Machine-learning estimates, not calculations

When cobalt interstitial migration in monoclinic hafnium dioxide (charge state +1) is calculated with ML-predicted DFT (r2SCAN), the migration barrier is 3.01 eV.
When Ti migration by the vacancy mechanism in SiC (P63mc) (4H, on Si's site, paired with a vacancy of Si, charge -2) is calculated with ML-estimated DFT (r2SCAN), the migration barrier is 3.63 eV.